compound	space group	method	γ_surf [J m⁻²]
SrSn3Ge4Se8(02-21) surface	R3m	ML-r2SCAN+rVV10	0.39
Y2S3Ir15(113) surface	P4/mmm	ML-r2SCAN	1.72
MoIrAu7(133) surface	Fmm2	ML-LDA	1.42
Ti3InB4N2(10-14) surface	P63/mmc	ML-r2SCAN	2.01
LiAg7Rh8S16(001) surface	Cm	ML-r2SCAN+rVV10	0.89
Ba2Ac7Ni3N9(010) surface	C2/m	ML-r2SCAN	0.76
RaSe2S(201) surface	P-421m	ML-r2SCAN	0.36
Ca3RuGa3(11-2) surface	C2/m	ML-r2SCAN	0.82